Within ML-r²SCAN, melt-quenched amorphous zirconium-tungsten-nitrogen (62 at.% Zr, 19 at.% W and 19 at.% N) (remark: a learned potential made the glass) is found to have a volumetric mass density of 8.52 g/cc.

KNbO3/KTa0.75Nb0.25O3 on LaAl0.25Sc0.75O3(001) was studied in an ML model of a dielectric-dependent hybrid + spin-orbit coupling (remark: this method failed a lab check), where its Ev(KNbO3) - Ev(KTa0.75Nb0.25O3) equals 0.16 eV.

Within ML-r²SCAN+rVV10, melt-quenched amorphous zinc-carbon (36 at.% Zn and 64 at.% C, 2.791 g/cm3) (remark: a learned potential made the glass) is found to have a ΔE_form of 0.39 eV per atom.

a film of tetragonal PbClF (001) on hexagonal MoTe2 (0001) was studied in ML-r²SCAN+rVV10 with HSE06 band edges, where its Ev(PbClF) - Ev(MoTe2) equals -2.96 eV.

Within ML-r²SCAN+rVV10, melt-quenched amorphous Ge22.1Si8.7Pb3.8O65.4 (remark: a learned potential made the glass) is found to have an E of 46.3 GPa.

MgNi4In (space group F-43m) was studied in ML-r²SCAN, where its intrinsic resistivity at 300 K equals 10.8 micro-ohm cm.

Within ML-r²SCAN, largely disordered TiTl on amorphous HfO2 (remark: a learned potential made the glass; this method failed a lab check) is found to have a WF_eff of 3.68 eV.

Within ML-r²SCAN+rVV10 with HSE06 band edges, Pnma GeSe(100) on Fm-3m Rb2Se(111) is found to have an Ev(GeSe) - Ev(Rb2Se) of -0.36 eV.

Within ML-HSE, LaCuO2 (space group R-3m) is found to have a predicted energy gap of 3.84 eV.

The (10-4) surface of PdZrF6 (space group P-1) (from the bulk band edges) was studied in ML-r²SCAN, where its ionization potential (IP) equals 7.93 eV.

K3NdP2O8 (space group P-3m1) was studied in ML-r²SCAN, where its formation enthalpy equals -2.77 eV per atom.

Within ML-r²SCAN+rVV10, V_Ca⁰ in Bi3RhCa3 (space group Immm) (μ_Ca at the Ca-rich limit) is found to have a defect formation enthalpy ΔHf of 2.67 eV.

Within ML-HSE, K2Zn3SiS6 (space group Cm) is found to have a formation enthalpy of -1.05 eV per atom.

Within an ML model of a dielectric-dependent hybrid + spin-orbit coupling, PbSn0.75Ti0.25O3/YInO3 on BiInO3(001) (remark: this method failed a lab check) is found to have an Ev(PbSn0.75Ti0.25O3) - Ev(YInO3) of 0.53 eV.

The (112) surface plane of PtCoFe2 (space group Immm) was studied in an ML model of the study of adsorption in HSE06 (starting from r²SCAN's structures), where its Ead of H using HSE06 equals -0.65 eV.

Within ML-r²SCAN, V2HfAg2S6 (space group C2/m) is found to have a hole eff. mass of 2.20 mₑ.

Within ML-r²SCANh, O2Sn2AsP3 (space group C2) is found to have an electronic contribution to the dielectric constant of 7.91.

N_Se in GaSe (space group P63/mmc) was studied in ML-HSE (remark: further charges may be stable), where its acceptor ionization energy (0/−) equals 0.24 eV.

Within ML-r²SCAN, Ga4B2O9 (space group C2/m) is found to have a r2SCAN electronic dielectric constant of 3.33.

Within ML-HSE, As_B in NaB3As (space group P-3m1) (remark: further charges may be stable) is found to have a donor level (+/0) above Ev of 0.98 eV.

Within ML-HSE06, on the structure from r²SCAN, Li2SiN2 (space group I4/mmm) is found to have a high-frequency dielectric constant (HSE06) of 3.74.

Within ML-r²SCAN, TaSc4C5 (space group R-3m) is found to have a plasma frequency of 4.47 eV.

Within ML-r²SCAN, the (15-2) surface plane of Ti4C3N (space group C2/m) is found to have an E_vac − EF of 3.84 eV.

Hf2IrZn (space group Fm-3m) was studied in ML-GGA-PBEsol, where its G-modulus equals 34.2 GPa.

Within ML-r²SCAN with HSE06's shift, melt-quenched amorphous Si17.3Mg13.2Ba10.9Hf4.1O29.4N25 (remark: a learned potential made the glass; this method failed a lab check) is found to have a predicted E_Tauc of 3.79 eV.

The (0001) surface of Ti4Co7Ge (space group P-3m1) was studied in ML-RPBE, where its OH adsorption energy (RPBE) equals -1.02 eV.

Within ML-HSE, WN2 (space group I4/m) is found to have a predicted energy gap of 1.62 eV.

The (105) surface of Ca2PdCu2 (space group Immm) was studied in ML-GGA-PBEsol, where its E_vac − EF equals 3.13 eV.

Mo_Y in Cu3Y3Sb4 (space group I-43d) (at the chemical potential limit most favorable to the defect) was studied in ML-r²SCAN with HSE06 band edges (remark: further charges may be stable), where its E_form (EF at midgap) equals 2.19 eV.

AlAs0.0625P0.6875Sb0.25/GaAs0.8125P0.1875 on GaAs(001) was studied in ML-HSE06 + spin-orbit coupling (remark: this method failed a lab check), where its Ec(GaAs0.8125P0.1875) - Ec(AlAs0.0625P0.6875Sb0.25) equals 0.22 eV.

Within ML-r²SCAN, amorphous Nb89Zr11 oxide (remark: a learned potential made the glass) is found to have a static dielectric constant ε0 of 23.9.

Within ML-r²SCAN, AuLiSi (space group P63mc) is found to have a formation enthalpy of -0.31 eV per atom.